- Na24Tb7BiBr48 in P-1: ML-HSE06 hybrid DFT (remark: 4f levels left out) predicted band gap with spin-orbit coupling 4.12 eV